sodium hexafluoroniobate(V) (Fm-3m, #225) | ML-DFT (r2SCAN) | second-order elastic constant C44 1.6 GPa